Calculated results with some random noise added

With approximate r2SCAN, we obtain for Co hopping between interstitial positions in diamond-cubic carbon (1+ charge state, unpaired electrons: 2) a 3D migration energy barrier E_m of 1.03 eV.